The numbers that follow are not calculations or measurements: all are machine-learned estimates of what the specified method would give. Some random noise has been added.

ML-predicted HSE06 hybrid DFT complex binding energy (energy released on pairing) for neutral pair from neutral constituents for F on O's site next to W on Ge's site in rutile GeO2 (P42/mnm): 2.3 eV.
The short answer is that the ML-predicted HSE06 hybrid DFT total association energy (energy released when the vacancy and all dopants come together, all species neutral) for a vacancy with one B and one Sb on neighbouring lattice sites in α-Ge is about 1.3 eV.
Estimated binding energy E_b (neutral pair from neutral constituents, positive means attraction) for the V_Te-H_Te associate in zinc-blende ZnTe (ML-predicted HSE06 hybrid DFT): 1.4 eV.
Turning to Sb_Mo–V_Mo in 2H-MoS2 (P6_3/mmc), the ML-predicted HSE06 hybrid DFT binding energy (positive if they attract) (between neutral defects) amounts to 0.75 eV.
If you need the minimum segregation energy (interface minus semiconductor interior, at the most favourable site) for the Be-on-Si substitution at the interface between Ti and Si (110) (remark: an idealized interface), ML-predicted r2SCAN meta-GGA gives about -1.9 eV.
For an interstitial Cr atom attached to the vacancy-centred SnV cluster in α-Ge, the sequential binding energy (energy with which the preformed neutral cluster holds one further neutral interstitial) expected from ML-predicted HSE06 hybrid DFT is 2.83 eV.
Modelling the FeGe/Ge (100) heterointerface hosting interstitial Ru (remark: an idealized interface) with ML-predicted r2SCAN meta-GGA, one finds that the segregation energy per atom (most stable interface position minus a position inside the semiconductor) is -3.3 eV.
As for a single Pt interstitial where Sb (arsenic type) meets Ge (100) (remark: an idealized interface), the segregation energy (energy change on moving the dopant from inside the semiconductor to its most stable interface site) with ML-predicted r2SCAN meta-GGA comes out at -1.8 eV.
Going by ML-predicted r2SCAN meta-GGA, the minimum segregation energy (interface minus semiconductor interior, at the most favourable site) for the Sn_Si substitutional defect at the Si (110) face beneath a layer of NbB2 (remark: an idealized interface) should be -1.0 eV.
For a vacancy of Zn next to C on Zn's site in ZnTe (F-43m), the binding energy for neutral defects (positive means attraction) expected from ML-predicted HSE06 hybrid DFT is 2.3 eV.
Going by ML-predicted r2SCAN+rVV10, the impurity-modified work of separation for the Sb (0001)-on-X1 oxyorthosilicate-structured La2SiO5 (100) interface carrying 6.7 F atoms per square nanometre (remark: this method failed a lab check: a work of adhesion's change between two substrates) should be 1.01 J/m^2.
The ML-predicted r2SCAN meta-GGA number for the relaxed separation energy per unit area of Ru (0001) deposited over Cr impurities at 1.5e15 cm⁻² on Pd-ended delafossite-structured PdCoO2 (0001) (remark: not checked against measurements) is about 5.2 J/m^2.
When an interface between ZrGe2 (C49) and Ge (110) containing the Mn interstitial (remark: an idealized interface) is treated with ML-predicted r2SCAN meta-GGA, the best-site segregation energy (interface minus semiconductor interior) is about -2.2 eV.
For an extra Ru atom between lattice sites at the interface that Si (100) forms with Ta2Ni (relaxed from COD 1524530) (remark: an idealized interface), we find the ML-predicted r2SCAN meta-GGA segregation energy (energy change on moving the dopant from inside the semiconductor to its most stable interface site) to be -2.3 eV.
Entry for a defect pair of a substitutional F impurity and the vanadium interstitial in diamond cubic silicon: ML-predicted HSE06 hybrid DFT binding energy (positive if they attract) (between neutral defects) = about 2.7 eV.
